Note: every value here is a machine-learned estimate of the named method's result; none was calculated or measured. Some random noise has been added.

For reference, the ML-estimated r²SCAN interface segregation energy (lowest-energy interface site minus semiconductor bulk site) for the Cu (fcc)/Si(110) interface with a substitutional carbon atom (remark: an idealized interface) is about -0.7 eV.
The ML-estimated r²SCAN prediction for the segregation energy (minimum dopant energy over interface sites minus its energy within the semiconductor) of the Ag_i defect at the interface that Si(001) forms with LaCu2 (remark: an idealized interface) is -2.8 eV.
Using ML-estimated r²SCAN, we find that the bulk-to-interface segregation energy for an extra boron atom between lattice sites at the junction of Y3Si5 and Ge(001) (remark: an idealized interface) is about -3.8 eV.
Applied to the manganese interstitial at the Bi/Si(111) interface (remark: an idealized interface), ML-estimated r²SCAN gives the interfacial segregation energy (energy at the preferred interface site, taking the semiconductor interior as zero) as -1.3 eV.
ML-estimated r²SCAN best-site segregation energy for boron at an interstitial site at the plane of contact between V3Ir (relaxed from COD 1523683) and Si(001) (remark: an idealized interface): -3.97 eV.
The value we adopt for the ML-estimated r²SCAN dopant segregation energy (positive if the dopant prefers the semiconductor interior to every interface site) of oxygen at an interstitial site at the YIn (relaxed from COD 1539397)/Si(111) interface (remark: an idealized interface) is -2.27 eV.
Method: ML-estimated r²SCAN; property: energy of segregation (dopant at the optimal interface site minus dopant in the semiconductor); structure: beryllium substituting for Ge placed at the Be (hcp)-on-Ge(110) interface (remark: an idealized interface); value: -0.8 eV.
The short answer is that the ML-estimated r²SCAN segregation energy (energy change on moving the dopant from inside the semiconductor to its most stable interface site) for a substitutional tellurium atom at the interface of TiSi2 (C54) on Ge(110) (remark: an idealized interface) is -2.5 eV.
In ML-estimated r²SCAN, the best-site segregation energy associated with interstitial ruthenium at the plane of contact between HfZn2 and Si(110) (remark: an idealized interface) is -3.4 eV.
Estimated minimum segregation energy (interface minus semiconductor interior, at the most favourable site) for one antimony atom in place of a host Si atom at the buried interface of Li (bcc)-covered SiGe(001) (remark: an idealized interface) (ML-estimated r²SCAN): -0.7 eV.
Question: For a single boron interstitial located at the Si(110)/GdSi boundary (remark: an idealized interface), what is the dopant segregation energy (best interface site relative to the semiconductor interior, negative if the interface is preferred) in ML-estimated r²SCAN? Answer: about -4.08 eV.
Turning to a single carbon interstitial at the interface of Si(110) with an overlayer of Ca5Ge3 (relaxed from COD 1525750) (remark: an idealized interface), the ML-estimated r²SCAN bulk-to-interface segregation energy amounts to about -1.9 eV.
For a system consisting of one manganese atom in an interstitial position at an interface site in the LaCu2/Si(111) stack (remark: an idealized interface), the ML-estimated r²SCAN segregation energy (negative when the best interface site is more stable than a site inside the semiconductor) is -1.2 eV.
Property: segregation energy (dopant energy at the best interface site minus that inside the semiconductor); system: an interstitial palladium atom located at the Si(001)/a-Zr0.6Tm0.4O1.54N0.17 boundary (remark: an idealized interface; a learned potential made the glass); ML-estimated r²SCAN value: -1.4 eV.
The ML-estimated r²SCAN prediction for the segregation energy (minimum dopant energy over interface sites minus its energy within the semiconductor) of an interstitial oxygen atom at the interface between Y (hcp) and SiGe(001) (remark: an idealized interface) is -3.8 eV.
For reference, the ML-estimated r²SCAN dopant segregation energy for the ZrGe/SiGe(001) interface with one nitrogen atom in place of a host Si atom (remark: an idealized interface) is -2.9 eV.
